YGa6Cu3Ni5Ir3 (space group P21/m) was studied in ML-DFT-r2SCAN, where its Poisson's ratio σ equals 0.325. Mn10Pd5S19 (space group P42/m) was studied in ML-DFT-r2SCAN, where its Poisson's ratio σ equals 0.341. Sr3(CN2)2 (space group Immm) was studied in ML-DFT-r2SCAN, where its Poisson's ratio σ equals 0.288. Zr3Ti4Al13 (space group P4/mmm) was studied in ML-DFT-r2SCAN, where its Poisson's ratio σ equals 0.211. Within ML-r²SCAN+rVV10, TcS2Br12 (space group P-1) is found to have a Poisson's ratio σ of 0.290. FeTiNbO6 (space group P-31c) was studied in ML-DFT-r2SCAN, where its Poisson's ratio σ equals 0.290. Within ML-DFT-r2SCAN, CaY6Mg5InSn3 (space group P3m1) is found to have a Poisson's ratio σ of 0.229. ordered SrTe0.75Se0.25 (space group Cmmm) was studied in ML-r²SCAN+rVV10, where its Poisson's ratio σ equals 0.237. Within ML-DFT-r2SCAN, Y2ZrNi3Al3 (space group Amm2) is found to have a Poisson's ratio σ of 0.320. Within ML-DFT-r2SCAN, Ag3MnSc3Se8 (space group R-3m) is found to have a Poisson's ratio σ of 0.380. Within ML-r²SCAN+rVV10, La5SiBi4 (space group I4/m) is found to have a Poisson's ratio σ of 0.296. LaSc2Au3 (space group P4/mmm) was studied in ML-DFT-r2SCAN, where its Poisson's ratio σ equals 0.352. Ba4Mg6Sn2Te3S3O27 (space group C2/m) was studied in ML-DFT-r2SCAN, where its Poisson's ratio σ equals 0.272. Within ML-DFT-r2SCAN, CsY(SeO3)Cl2 (space group P-1) is found to have a Poisson's ratio σ of 0.290. Mg2IrRh (space group P63/mmc) was studied in ML-DFT-r2SCAN, where its Poisson's ratio σ equals 0.321. Within ML-DFT-r2SCAN, AlNbO4 (space group Pnc2) is found to have a Poisson's ratio σ of 0.322. Sc3Pd3Al8 (space group C2/m) was studied in ML-DFT-r2SCAN, where its Poisson's ratio σ equals 0.294. Within ML-DFT-r2SCAN, Ba(NH2)2 (space group P21/c) is found to have a Poisson's ratio σ of 0.318. Within ML-DFT-r2SCAN, TmCoGe2 (space group Cmcm) is found to have a Poisson's ratio σ of 0.337. Sc2NbSi2 (space group P4/mbm) was studied in ML-DFT-r2SCAN, where its Poisson's ratio σ equals 0.213. Within ML-r²SCAN+rVV10, Ba12Sr4Si3SnAs16 (space group P21/c) is found to have a Poisson's ratio σ of 0.258. Within ML-DFT-r2SCAN, CuPdZn (space group P63/mmc) is found to have a Poisson's ratio σ of 0.365. Within ML-DFT-r2SCAN, PrPdZn (space group Pnma) is found to have a Poisson's ratio σ of 0.383. Pa3P4Ru4S3 (space group P1) was studied in ML-DFT-r2SCAN, where its Poisson's ratio σ equals 0.285. Ba8Ge3Au4N9 (space group Fmmm) was studied in ML-DFT-r2SCAN, where its Poisson's ratio σ equals 0.317. ScZnAu2Si2 (space group P-6m2) was studied in ML-DFT-r2SCAN, where its Poisson's ratio σ equals 0.352. Within ML-DFT-r2SCAN, YHfC2 (space group Pnma) is found to have a Poisson's ratio σ of 0.233. BiCO3 (space group R-3c) was studied in ML-DFT-r2SCAN, where its Poisson's ratio σ equals 0.367. Within ML-DFT-r2SCAN, Ba2Cu6Sn (space group Fm-3m) is found to have a Poisson's ratio σ of 0.360. La5Cu2Co (space group I4/mcm) was studied in ML-DFT-r2SCAN, where its Poisson's ratio σ equals 0.403. Within ML-DFT-r2SCAN, Ca2RhZn (space group Amm2) is found to have a Poisson's ratio σ of 0.283. S8H8TbNSn9 (space group P-1) was studied in ML-r²SCAN+rVV10, where its Poisson's ratio σ equals 0.267.